{"formula": "HgCdTe₂", "sg": "Cm", "xc": "ML-r2SCAN and r2SCAN+rVV10", "high-frequency dielectric constant": 11}
{"formula": "TaSc on amorphous HfO2", "xc": "ML-r²SCAN", "remark": "a learned potential made the glass", "rigid work of separation [J m⁻²]": 3.9}
{"formula": "Nb₃PtC₂(111) surface", "sg": "P1", "xc": "ML-r²SCAN", "work function Φ [eV]": 3.9}
{"formula": "amorphous Ga₁₂.₂In₉.₂Sn₈.₉Hf₆.₆O₆₃.₁", "xc": "ML-r2SCAN+rVV10", "remark": "a learned potential made the glass", "energy of formation [eV atom⁻¹]": -2.2}